Estimates for ideal, clean interfaces

Formula, Method, Remark, Work of separation [J/m²]
MgSc2S4(100) (Fd-3m) grown on BN(110) (F-43m), estimated r²SCAN+rVV10, -, 0.78
TiAl(110) (P4/mmm) grown on Sr2PdO3(001) (Immm), estimated r²SCAN+rVV10, this method failed a lab check: work of separation, 1.73
Ni3Se2(10-11) (R32) grown on VB(111) (Cmcm), estimated r²SCAN+rVV10, -, 2.4
NaCl(100) (Fm-3m) grown on AuI(001) (P42/ncm), estimated r²SCAN+rVV10, -, 0.17
Y3Ge5(010) (Fdd2) grown on Gd2BiO2(101) (I4/mmm), estimated r²SCAN+rVV10, -, 1.4
GaN(0001)B (P63mc) grown on AgScO2(0001) (R-3m), estimated r²SCAN+rVV10, -, 2.87
Mo2N(101) (I41/amd) grown on FeAl6(111) (Cmcm), estimated r²SCAN+rVV10, -, 4.26
Pt3Si(10-1) (C2/m) grown on ZnGeAs2(110) (I-42d), estimated r²SCAN+rVV10, this method failed a lab check: work of separation, 1.69
Bi2MgO6(100) (P42/mnm) grown on BaHI(001) (P4/nmm), estimated r²SCAN+rVV10, -, 0.61
Sr2Si(100) (Pnma) grown on Si2N2O(110) (Cmc21), estimated r²SCAN+rVV10, -, 2.54
MoN(10-10) (P63mc) grown on Rb2HgO2(001) (I4/mmm), estimated r²SCAN+rVV10, this method failed a lab check: work of separation, 0.34
ThN(100) (Fm-3m) grown on NiGe(001) (Pnma), estimated r²SCAN+rVV10, -, 2.17
W-terminated tungsten carbide-structured WC(0001) with a Be(0001) overlayer, estimated r²SCAN+rVV10, "this method has passed no lab check, and failed one on pairs that react", 4.58
NiAl(111) (Pm-3m) grown on Co(100) (Fm-3m), estimated r²SCAN+rVV10, -, 3.83
ThRh3(110) (Pm-3m) grown on HfRu(110) (Pm-3m), estimated r²SCAN+rVV10, -, 4.72
LaCuOS(001) (P4/nmm) grown on BaS(100) (Fm-3m), estimated r²SCAN+rVV10, -, 0.97